Crystal & Space group & System & Theory & Remark & Result \\
\hline
ScBO3 & R-3c, No. 167 & H in an interstitial position, Δμ at the growth limit of lowest defect ΔHf & ML-r²SCAN with HSE06 band edges & further charges may be stable & formation energy at the VBM for charge state +1 -1.7 eV \\
La4MgSnSe8 & I4, No. 79 & - & ML-r²SCAN+SOC & - & valence-band spin splitting 3.9 meV \\